Compound; Functional; Remark; Result
glassy Si0.58Al0.35Sr0.07O1.504N0.167; ML-HSE06 hybrid DFT; a learned potential made the glass; estimated bandgap with tail states 4.89 eV
glassy As16Si6Te56S22; ML-r2SCAN+D3; a learned potential made the glass; estimated gap without tail states 1.15 eV